monolayer ZrSe2 on VSe2 / ML-r2SCAN+rVV10 / unrelaxed work of adhesion: 0.27 J m-2
Li-In-Ni-Pd compound Li3InNi3Pd9 (space group P4/mmm, no. 123) / ML-r²SCAN / intraband plasma frequency: 4.38 eV
1L-MoSi2N4/nickel disilicide (111) interface / ML-r2SCAN+rVV10 with HSE06 band edges (remark: this method failed a lab check) / barrier height Φ_Bn: 0.83 eV
zirconium palladium germanide (ZrPd2Ge2) (space group P-3m1, no. 164), neutral zirconium vacancy defect (Vac_Zr), Zr-rich / ML-r²SCAN / formation energy: 2.72 eV
Hf2Ti2NiB4Pt (space group Pnma) / ML-r²SCAN / intraband plasma frequency: 2.46 eV
LaSbO3 (space group P42nm, no. 102) / ML-r²SCAN / electron effective mass: 0.89 mₑ
β-AlInxGa1−xO3 (x = 0.25)/β-AlInxGa1−xO3 (x = 0.5) heterojunction, (−201) orientation, at the in-plane lattice constant of β-AlIn0.25Ga0.75O3 / an ML model of a dielectric-dependent hybrid+SOC (remark: this method failed a lab check) / ΔE_v (β-AlIn0.25Ga0.75O3 relative to β-AlIn0.5Ga0.5O3): -0.31 eV
Fd-3m TiW(110) [bcc (110)] on Fd-3m Ge(111) / ML-r2SCAN+rVV10 with HSE06 band edges (remark: this method failed a lab check) / barrier height Φ_Bn: 0.58 eV